Machine-learning estimates, not calculations

crystal	method	remark	work of separation [J/m²]
potassium(110) bonded to baddeleyite-type hafnium oxide (−111)	ML-predicted r2SCAN+rVV10	this method failed a lab check: a work of adhesion's change between two substrates	0.64
I4/m Ta4N5(001) on P4/nmm LiOH(001)	ML-predicted r2SCAN+rVV10	this method failed a lab check: work of separation	0.97
Fd-3m LiGa(110) on Pm-3m CoGa(110)	ML-predicted r2SCAN+rVV10	-	2.06
cubic TiIr3(110) grown on cubic HfMo2(110)	ML-predicted r2SCAN+rVV10	-	6.47
orthorhombic sodium magnesium fluoride (010) grown on orthorhombic BiGaO3(001)	ML-predicted r2SCAN+rVV10	-	0.98
orthorhombic SRO(010) grown on cubic erbium antimonide (100)	ML-predicted r2SCAN+rVV10	-	2.99
orthorhombic Ru5Si3(100) grown on monoclinic CuAl(10-1)	ML-predicted r2SCAN+rVV10	-	4.27
rhombohedral PdCoO2(01-12) grown on cubic CoGa(110)	ML-predicted r2SCAN+rVV10	-	2.29